Learned estimates of DFT results for possibly hypothetical materials

PbHfO3/SrSnO3 interface on a (001) BaZrO3 substrate
functional: an ML model of a dielectric-dependent hybrid+SOC
remark: this method failed a lab check
conduction-band edge of SrSnO3 above that of PbHfO3: -0.86 eV

VNbO5 in Pnma, niobium–vanadium anti-site defect pair, charge: 0
functional: ML-DFT (r2SCAN)
formation energy of a pair of neighbouring anti-site defects: 1.39 eV

cubic Au(100) on cubic RbBr(100)
functional: ML-r²SCAN+rVV10
remark: this method failed a lab check
interface separation energy: 0.43 J m⁻²

KZr3CoBi6O17 in C2
functional: ML-evGW0
estimated band gap: 2.93 eV

Co2CaC2 in Fddd
functional: ML-DFT (r2SCAN)
bulk modulus K: 189 GPa

Er2FeC4 in Ibam
functional: ML-DFT (r2SCAN)
intrinsic resistivity at 300 K: 71 micro-ohm cm

Ca2Tc6Zn7 in P31m
functional: ML-DFT (r2SCAN)
estimated band gap: 0.00 eV

Ce5Np10Te9 in P63/mcm, (10-11) surface
functional: ML-r²SCAN+rVV10
surface energy γ: 1.01 J m⁻²

Hf3Si2 on GaN(000-1)
functional: ML-r²SCAN with HSE06 band edges
remark: this method failed a lab check
barrier height ΦBn: 0.76 eV

Fe2GaSb3O12 in P2/m
functional: ML-DFT (r2SCAN)
estimated band gap: 1.56 eV

BaPbS2 in P21/c
functional: ML-r²SCAN+rVV10
electron effective mass m*: 0.47 m_0

Ba3SeO6 in Cc
functional: ML-DFT (r2SCAN)
electron effective mass m*: 0.70 m_0